# Estimates from a network trained on simulations for possibly hypothetical materials

crystal	space group	case	method	result
MgBeF₄	Cmcm	(010) facet	an ML model of the study of adsorption in HSE06+D4 (starting from r²SCAN's structures)	energy of adsorption of oxygen from D4-corrected HSE06 3.23 eV
K₂GeTeO₆	R3	-	ML-r2SCAN	average lattice thermal conductivity κ_L at 300 K without isotope scattering (Boltzmann transport equation, r2SCAN) 6.2 W m-1 K-1